The numbers that follow are not calculations or measurements: all are machine-learned estimates of what the specified method would give. Some random noise has been added.

For one Nb atom in an interstitial position captured by the O monovacancy in HfSiO4, we find the ML-estimated HSE06 pair stabilization energy (energy saved by combining two neutral defects into a neutral complex) to be about 3.6 eV.
With the ML-estimated HSE06 functional, the pair binding energy (neutral charge states, negative if unbound) for an extra Cr atom on the monolayer and a single Ni adatom in adjacent positions in the monolayer MoSe2 lattice works out to about 1.9 eV.
With the ML-estimated HSE06 functional, the pairing energy (isolated neutral defects minus neutral pair, positive if bound) for the nearest-neighbour pair of one Ru atom in an interstitial position and F on the O sublattice in TiO2 (P42/mnm) works out to -0.4 eV.
The binding energy (neutral pair relative to its separate neutral parts, positive if bound) for the 1NN complex of Bi at a site normally held by Zn with a vacant Se site in zinc-blende ZnSe, according to ML-estimated HSE06, is 2.8 eV.
If you need the pair binding strength (energy by which the neutral pair lies below its separate neutral constituents) for the F_i defect next to the Ag_Ti substitutional defect in tetragonal SrTiO3, ML-estimated HSE06 gives 1.35 eV.
